{"formula": "orthorhombic Mg4 S1 Te3", "sg": "Pmn2₁, No. 31", "case": "technetium dopant on a magnesium site", "xc": "ML-DD-RSH-CAM", "remark": "further charges may be stable", "charge-state transition level (0/−) referenced to the VBM [eV]": 3.21}
{"formula": "monoclinic Al2 O2 Se2 Zn1", "sg": "C2, No. 5", "case": "(10-1) facet, from the bulk band edges", "xc": "ML-DFT (r2SCAN)", "E_vac − E_VBM [eV]": 6.71}
{"formula": "monoclinic C₇H₁₁ClN₂OS", "sg": "C2, No. 5", "case": "(11-1) facet", "xc": "ML-RPBE", "H adsorption energy (RPBE) [eV]": 0.77}
{"formula": "trigonal In1 La1 Mo2 O8", "sg": "P-3m1, No. 164", "xc": "ML-r²SCAN+U+rVV10", "incompressibility [GPa]": 35.0}
{"formula": "hexagonal K6 P4 Re1", "sg": "P6₃mc, No. 186", "xc": "ML-r²SCAN+rVV10", "modulus of rigidity (G) [GPa]": 11.2}
{"formula": "hexagonal Ta₃AlC₂(0001) with a cubic SrO(100) overlayer", "xc": "ML-r²SCAN+rVV10", "remark": "this method failed a lab check", "ideal work of separation (W_sep) [J/m²]": 1.52}
{"formula": "amorphous Ti₀.₇₅H₀.₂₅ (mass density 2.139 g cm⁻³)", "xc": "ML-r²SCAN+rVV10", "remark": "a learned potential made the glass", "tensile modulus [GPa]": 105}
{"formula": "amorphous SiMgCaOxNy (Si:Mg:Ca = 58:35:7, O:N = 50:50)", "xc": "ML-r²SCAN+rVV10", "remark": "a learned potential made the glass", "density ρ [g/cc]": 2.88}
{"formula": "tetragonal Co1 Ge3 Mo1", "sg": "I4mm, No. 107", "case": "(100) facet", "xc": "ML-RPBE", "H adsorption energy (RPBE) [eV]": -0.19}
{"formula": "triclinic As2 Cu1 Mg2 O8", "sg": "P-1, No. 2", "case": "(011) facet", "xc": "ML-DFT (r2SCAN)", "E_surf [J/m²]": 0.67}
{"formula": "Li2Mg2(SO4)3", "sg": "Pbcn", "case": "interstitial O", "xc": "ML-hybrid DFT (HSE06)", "remark": "further charges may be stable", "charge-state transition level (+/0) referenced to the VBM [eV]": 1.61}
{"formula": "Ca3Te2S", "sg": "C2/c", "case": "at 300 K", "xc": "ML-r²SCAN+rVV10", "isotope-pure lattice thermal conductivity (LTC) [W/(m·K)]": 3.20}
{"formula": "tetragonal MgF₂(100)/orthorhombic YFeO₃(100) stack", "xc": "ML-r²SCAN+rVV10 with HSE06 band edges", "valence band step from the substrate to the film [eV]": -3.35}
{"formula": "tetragonal Cs1 Na1 Te1", "sg": "P4/nmm, No. 129", "case": "platinum dopant on a tellurium site, in the growth that favours it most", "xc": "ML-r²SCAN+rVV10 with HSE06 band edges", "remark": "further charges may be stable", "E_form (EF at midgap) [eV]": 1.92}
{"formula": "cubic AgCl(100)/cubic KBr(100) stack", "xc": "ML-r²SCAN+rVV10 with HSE06 band edges", "valence band step from the substrate to the film [eV]": 1.31}
{"formula": "rhombohedral La3 Np1 Rb3 S8", "sg": "R-3m, No. 166", "case": "(0001) facet", "xc": "ML-DFT (r2SCAN)", "E_vac − E_VBM [eV]": 1.99}
{"formula": "Cs2SrNb2O7", "sg": "I4/mmm", "case": "(001) surface", "xc": "ML-r²SCAN+rVV10", "E_vac − E_VBM [eV]": 3.33}
{"formula": "hexagonal In1 Ru3 Sb1", "sg": "P-6m2, No. 187", "xc": "ML-hybrid DFT (HSE06)", "estimated Eg [eV]": 0.00}
{"formula": "In2Sn3F8", "sg": "C2/c", "case": "neutral In vacancy, In-rich", "xc": "ML-DFT (r2SCAN)", "defect formation energy [eV]": 1.74}
{"formula": "orthorhombic Hf1 Sc1 Si12 Ti4", "sg": "Pmn2₁, No. 31", "xc": "ML-DFT (r2SCAN)", "estimated Eg [eV]": 0.00}
{"formula": "Al2CdO5", "sg": "Cmcm", "xc": "ML-r²SCAN+U", "conduction-band effective mass [m₀]": 0.78}
{"formula": "orthorhombic Ca2 Ge1 O3", "sg": "Immm, No. 71", "xc": "ML-DFT (r2SCAN)", "mh [m₀]": 0.53}
{"formula": "tetragonal B2 Ca1 Co2 Fe4", "sg": "P4₂/mcm, No. 132", "xc": "ML-DFT (r2SCAN)", "free-carrier plasma frequency [eV]": 3.06}
{"formula": "Al₀.₆₈₇₅Ga₀.₃₁₂₅As₀.₁₈₇₅Sb₀.₈₁₂₅/HgCdS (Hg fraction 0.1875) interface (substrate: ZnTe(001))", "xc": "ML-HSE06 + SOC", "remark": "this method failed a lab check", "valence band step from the second layer to the first layer [eV]": 1.35}